Values estimated by a neural network for known or invented materials (not first-principles results):

a-Nb<sub>2</sub>Ti<sub>2</sub>O<sub>9</sub>/GaN gate stack by ML-r2SCAN with hybrid band edges (remark: a learned potential made the glass; this method failed a lab check) => conduction-band offset ΔE<sub>c</sub> (Nb<sub>2</sub>Ti<sub>2</sub>O<sub>9</sub> relative to GaN) 0.71 eV
amorphous TaTbO4 on InSb by ML-r2SCAN with hybrid band edges (remark: a learned potential made the glass; this method failed a lab check; 4f levels left out) => conduction-band offset ΔE<sub>c</sub> (TaTbO<sub>4</sub> relative to InSb) 2.88 eV
amorphous Hf0.5Ta0.5O1.37N0.59 on 4H-SiC by ML-r2SCAN with hybrid band edges (remark: a learned potential made the glass; this method failed a lab check) => conduction-band offset ΔE<sub>c</sub> (Hf<sub>0.5</sub>Ta<sub>0.5</sub>O<sub>1.37</sub>N<sub>0.59</sub> relative to 4H-SiC) -0.22 eV
a-P<sub>0.5</sub>Si<sub>0.5</sub>O<sub>1.64</sub>N<sub>0.41</sub>/1L-WSe<sub>2</sub> gate stack by ML-r2SCAN with hybrid band edges (remark: a learned potential made the glass; this method failed a lab check) => conduction-band offset ΔE<sub>c</sub> (P<sub>0.5</sub>Si<sub>0.5</sub>O<sub>1.64</sub>N<sub>0.41</sub> relative to WSe<sub>2</sub>) 2.14 eV
a-Ta<sub>0.8</sub>Hf<sub>0.2</sub>O<sub>2.4</sub>/Si gate stack by ML-r2SCAN with hybrid band edges (remark: a learned potential made the glass; this method failed a lab check) => conduction-band offset ΔE<sub>c</sub> (Ta<sub>0.8</sub>Hf<sub>0.2</sub>O<sub>2.4</sub> relative to Si) 0.73 eV
amorphous Al0.7Be0.3O1.35 on 3C-SiC by ML-r2SCAN with hybrid band edges (remark: a learned potential made the glass; this method failed a lab check) => conduction-band offset ΔE<sub>c</sub> (Al<sub>0.7</sub>Be<sub>0.3</sub>O<sub>1.35</sub> relative to 3C-SiC) 2.82 eV
amorphous Ga0.6Y0.4O1.29N0.14 on GaN by ML-r2SCAN with hybrid band edges (remark: a learned potential made the glass; this method failed a lab check) => conduction-band offset ΔE<sub>c</sub> (Ga<sub>0.6</sub>Y<sub>0.4</sub>O<sub>1.29</sub>N<sub>0.14</sub> relative to GaN) 0.82 eV
amorphous Ta0.6Ba0.4O1.9 on monolayer MoSe2 by ML-r2SCAN with hybrid band edges (remark: a learned potential made the glass; this method failed a lab check) => conduction-band offset ΔE<sub>c</sub> (Ta<sub>0.6</sub>Ba<sub>0.4</sub>O<sub>1.9</sub> relative to MoSe<sub>2</sub>) 2.43 eV
amorphous Hf0.9La0.1O1.95 on monolayer WSe2 by ML-r2SCAN with hybrid band edges (remark: a learned potential made the glass; this method failed a lab check) => conduction-band offset ΔE<sub>c</sub> (Hf<sub>0.9</sub>La<sub>0.1</sub>O<sub>1.95</sub> relative to WSe<sub>2</sub>) 1.78 eV
a-Si<sub>0.6</sub>B<sub>0.4</sub>O<sub>1.8</sub>/4H-SiC gate stack by ML-r2SCAN with hybrid band edges (remark: a learned potential made the glass; this method failed a lab check) => conduction-band offset ΔE<sub>c</sub> (Si<sub>0.6</sub>B<sub>0.4</sub>O<sub>1.8</sub> relative to 4H-SiC) 3.49 eV
a-Sc<sub>0.7</sub>Zn<sub>0.3</sub>O<sub>1.35</sub>/4H-SiC gate stack by ML-r2SCAN with hybrid band edges (remark: a learned potential made the glass; this method failed a lab check) => conduction-band offset ΔE<sub>c</sub> (Sc<sub>0.7</sub>Zn<sub>0.3</sub>O<sub>1.35</sub> relative to 4H-SiC) 0.08 eV
a-Hf<sub>0.9</sub>P<sub>0.1</sub>O<sub>1.76</sub>N<sub>0.2</sub>/GaN gate stack by ML-r2SCAN with hybrid band edges (remark: a learned potential made the glass; this method failed a lab check) => conduction-band offset ΔE<sub>c</sub> (Hf<sub>0.9</sub>P<sub>0.1</sub>O<sub>1.76</sub>N<sub>0.2</sub> relative to GaN) 1.89 eV
a-P<sub>0.7</sub>Y<sub>0.3</sub>O<sub>1.6</sub>N<sub>0.4</sub>/4H-SiC gate stack by ML-r2SCAN with hybrid band edges (remark: a learned potential made the glass; this method failed a lab check) => conduction-band offset ΔE<sub>c</sub> (P<sub>0.7</sub>Y<sub>0.3</sub>O<sub>1.6</sub>N<sub>0.4</sub> relative to 4H-SiC) 3.06 eV
a-SrHfO<sub>3</sub>/4H-SiC gate stack by ML-r2SCAN with hybrid band edges (remark: a learned potential made the glass; this method failed a lab check) => conduction-band offset ΔE<sub>c</sub> (SrHfO<sub>3</sub> relative to 4H-SiC) 0.20 eV
a-Ga<sub>0.6</sub>Zr<sub>0.4</sub>O<sub>1.24</sub>N<sub>0.31</sub>/GaN gate stack by ML-r2SCAN with hybrid band edges (remark: a learned potential made the glass; this method failed a lab check) => conduction-band offset ΔE<sub>c</sub> (Ga<sub>0.6</sub>Zr<sub>0.4</sub>O<sub>1.24</sub>N<sub>0.31</sub> relative to GaN) 0.91 eV
a-Nd<sub>0.6</sub>Ti<sub>0.4</sub>O<sub>1.7</sub>/1L-WS<sub>2</sub> gate stack by ML-r2SCAN with hybrid band edges (remark: a learned potential made the glass; this method failed a lab check; 4f levels left out) => conduction-band offset ΔE<sub>c</sub> (Nd<sub>0.6</sub>Ti<sub>0.4</sub>O<sub>1.7</sub> relative to WS<sub>2</sub>) 2.54 eV
a-Ti<sub>0.8</sub>B<sub>0.2</sub>O<sub>1.9</sub>/InGaAs<sub>2</sub> gate stack by ML-r2SCAN with hybrid band edges (remark: a learned potential made the glass; this method failed a lab check) => conduction-band offset ΔE<sub>c</sub> (Ti<sub>0.8</sub>B<sub>0.2</sub>O<sub>1.9</sub> relative to InGaAs<sub>2</sub>) 1.57 eV
a-B<sub>0.7</sub>Hf<sub>0.3</sub>O<sub>1.2</sub>N<sub>0.3</sub>/GaN gate stack by ML-r2SCAN with hybrid band edges (remark: a learned potential made the glass; this method failed a lab check) => conduction-band offset ΔE<sub>c</sub> (B<sub>0.7</sub>Hf<sub>0.3</sub>O<sub>1.2</sub>N<sub>0.3</sub> relative to GaN) 3.04 eV
a-Ge<sub>0.7</sub>Ta<sub>0.3</sub>O<sub>2.15</sub>/GaN gate stack by ML-r2SCAN with hybrid band edges (remark: a learned potential made the glass; this method failed a lab check) => conduction-band offset ΔE<sub>c</sub> (Ge<sub>0.7</sub>Ta<sub>0.3</sub>O<sub>2.15</sub> relative to GaN) 1.40 eV
a-Ca<sub>2</sub>Sc<sub>2</sub>O<sub>5</sub>/4H-SiC gate stack by ML-r2SCAN with hybrid band edges (remark: a learned potential made the glass; this method failed a lab check) => conduction-band offset ΔE<sub>c</sub> (Ca<sub>2</sub>Sc<sub>2</sub>O<sub>5</sub> relative to 4H-SiC) 0.09 eV
amorphous Tb0.7Ta0.3O1.54N0.17 on monolayer WSe2 by ML-r2SCAN with hybrid band edges (remark: a learned potential made the glass; this method failed a lab check; 4f levels left out) => conduction-band offset ΔE<sub>c</sub> (Tb<sub>0.7</sub>Ta<sub>0.3</sub>O<sub>1.54</sub>N<sub>0.17</sub> relative to WSe<sub>2</sub>) 2.20 eV
a-Ga<sub>0.8</sub>B<sub>0.2</sub>O<sub>1.5</sub>/4H-SiC gate stack by ML-r2SCAN with hybrid band edges (remark: a learned potential made the glass; this method failed a lab check) => conduction-band offset ΔE<sub>c</sub> (Ga<sub>0.8</sub>B<sub>0.2</sub>O<sub>1.5</sub> relative to 4H-SiC) -0.54 eV
a-Dy<sub>0.8</sub>Hf<sub>0.2</sub>O<sub>1.6</sub>/GaN gate stack by ML-r2SCAN with hybrid band edges (remark: a learned potential made the glass; this method failed a lab check; 4f levels left out) => conduction-band offset ΔE<sub>c</sub> (Dy<sub>0.8</sub>Hf<sub>0.2</sub>O<sub>1.6</sub> relative to GaN) 1.44 eV
a-Al<sub>0.8</sub>Sm<sub>0.2</sub>O<sub>1.09</sub>N<sub>0.27</sub>/InSb gate stack by ML-r2SCAN with hybrid band edges (remark: a learned potential made the glass; this method failed a lab check; 4f levels left out) => conduction-band offset ΔE<sub>c</sub> (Al<sub>0.8</sub>Sm<sub>0.2</sub>O<sub>1.09</sub>N<sub>0.27</sub> relative to InSb) 3.04 eV
amorphous Pr0.9Ti0.1O1.55 on GaAs by ML-r2SCAN with hybrid band edges (remark: a learned potential made the glass; this method failed a lab check; 4f levels left out) => conduction-band offset ΔE<sub>c</sub> (Pr<sub>0.9</sub>Ti<sub>0.1</sub>O<sub>1.55</sub> relative to GaAs) 1.94 eV
a-Hf<sub>0.8</sub>Al<sub>0.2</sub>O<sub>1.9</sub>/GaN gate stack by ML-r2SCAN with hybrid band edges (remark: a learned potential made the glass; this method failed a lab check) => conduction-band offset ΔE<sub>c</sub> (Hf<sub>0.8</sub>Al<sub>0.2</sub>O<sub>1.9</sub> relative to GaN) 2.03 eV
a-In<sub>2</sub>O<sub>3</sub>/Ga<sub>2</sub>AsP gate stack by ML-r2SCAN with hybrid band edges (remark: a learned potential made the glass; this method failed a lab check) => conduction-band offset ΔE<sub>c</sub> (In<sub>2</sub>O<sub>3</sub> relative to Ga<sub>2</sub>AsP) -1.73 eV
amorphous Al0.9Ta0.1O1.37N0.15 on monolayer WSe2 by ML-r2SCAN with hybrid band edges (remark: a learned potential made the glass; this method failed a lab check) => conduction-band offset ΔE<sub>c</sub> (Al<sub>0.9</sub>Ta<sub>0.1</sub>O<sub>1.37</sub>N<sub>0.15</sub> relative to WSe<sub>2</sub>) 1.31 eV
a-Er<sub>2</sub>Hf<sub>2</sub>O<sub>7</sub>/Si gate stack by ML-r2SCAN with hybrid band edges (remark: a learned potential made the glass; this method failed a lab check; 4f levels left out) => conduction-band offset ΔE<sub>c</sub> (Er<sub>2</sub>Hf<sub>2</sub>O<sub>7</sub> relative to Si) 1.64 eV
a-DyLaO<sub>3</sub>/GaN gate stack by ML-r2SCAN with hybrid band edges (remark: a learned potential made the glass; this method failed a lab check; 4f levels left out) => conduction-band offset ΔE<sub>c</sub> (DyLaO<sub>3</sub> relative to GaN) 1.53 eV
amorphous Nb0.8Zr0.2O2.4 on GaP by ML-r2SCAN with hybrid band edges (remark: a learned potential made the glass; this method failed a lab check) => conduction-band offset ΔE<sub>c</sub> (Nb<sub>0.8</sub>Zr<sub>0.2</sub>O<sub>2.4</sub> relative to GaP) 0.20 eV
a-Sn<sub>0.6</sub>Zr<sub>0.4</sub>O<sub>2</sub>/4H-SiC gate stack by ML-r2SCAN with hybrid band edges (remark: a learned potential made the glass; this method failed a lab check) => conduction-band offset ΔE<sub>c</sub> (Sn<sub>0.6</sub>Zr<sub>0.4</sub>O<sub>2</sub> relative to 4H-SiC) -1.09 eV